Machine-learning estimates, not calculations

ML-r²SCAN+rVV10 gives the RbI(110) (Fm-3m)/Ca2Al2O5(010) (Ima2) interface an ideal work of separation (W_sep) of 0.65 J m-2.
ML-r²SCAN+rVV10 predicts that Pnma NiGe(011) on Fm-3m Co(110) has an ideal work of separation (W_sep) of 3.26 J m-2.